formula  symmetry  functional  ħω_p [eV]
Ti4Mn4Al  Pmma  ML-r2SCAN  2.52
Ca2AgGa  P4/mmm  ML-r2SCAN  5.49
Ir₇P₄  #12  ML-r2SCAN  3.48
Ga₃ZnLiSr₂  #156  ML-r2SCAN  3.01
Fe3Co5  Cmmm  ML-r2SCAN  7.02
AuNb₂  #67  ML-r2SCAN  5.31
Ru₆Fe₅Cr  #71  ML-r2SCAN  3.48
Ga₈In₉Al₅Mg₁₁  #65  ML-r2SCAN  5.44
In₅Zn₂Sr  #71  ML-r2SCAN  5.23
AuPt₁₂La₄  #202  ML-r2SCAN  2.92
Er2FeCo2  Immm  ML-r2SCAN  2.83
Nb₂TiSi₆  #21  ML-r2SCAN  3.94
Cr₂Sm₂C₃  #12  ML-r2SCAN  2.18
α-Cr  -  ML-r2SCAN  3.07
In₂CuO₂  #139  ML-r2SCAN+rVV10  3.94
Sr2NiPt4In3  P-4m2  ML-r2SCAN  3.40